# Estimates from a network trained on simulations (not simulated directly)

With ML-HSE06, we obtain for a (2 0 -1)-oriented surface of monoclinic TlCaO2Br (space group P21/m) (from the bulk band edges) an E_vac − E_VBM of 7.38 eV.
With ML-HSE06, we obtain for a (11-20)-oriented surface of rhombohedral HgAlAsSe (space group R3m) (from the bulk band edges) an E_vac − E_VBM of 5.71 eV.
Calculations on a (1 0 1)-oriented surface of Dion–Jacobson CsBa2Nb3O10 (from the bulk band edges) with ML-r²SCAN yield an E_vac − E_VBM of 5.50 eV.
Calculations on the (12-2) surface of PrPO4 (space group P21/c) (from the bulk band edges) with ML-HSE06 (remark: 4f levels left out) yield an E_vac − E_VBM of 8.43 eV.
Calculations on the (111) surface of Ba2SmNbO6 (space group Fm-3m) (from the bulk band edges) with ML-r²SCAN (remark: 4f levels left out) yield an E_vac − E_VBM of 3.01 eV.
Calculations on a (0 0 1)-oriented surface of monoclinic Cs2Mn3S4 (space group P2/c) (from the bulk band edges) with ML-r²SCAN yield an E_vac − E_VBM of 3.62 eV.
Calculations on a (0001)-oriented surface of rhombohedral KGdS2 (space group R-3m) (from the bulk band edges) with ML-HSE06 yield an E_vac − E_VBM of 2.47 eV.
With ML-HSE06, we obtain for a (20-23)-oriented surface of hexagonal NaCa4AsO7 (space group P63mc) (from the bulk band edges) an E_vac − E_VBM of 4.93 eV.